Properties predicted by machine learning for known or invented materials (not first-principles results)

| formula | symmetry | functional | remark | result |
|---|---|---|---|---|
| LaMo on amorphous HfO2 | - | ML-r2SCAN | a learned potential made the glass | unrelaxed W_sep 2.84 J/m2 |
| ZnNiSi2O6 | Pbca | ML-HSE06 | - | estimated energy gap 5.29 eV |
| Ti₂PdO₆ | C2/c | ML-r2SCANh | - | low-frequency dielectric constant 35.5 |
| NiZn/AlGaAs₂(110) Schottky contact | - | ML-r2SCAN with HSE06 band edges | this method failed a lab check | Φ_Bn 0.84 eV |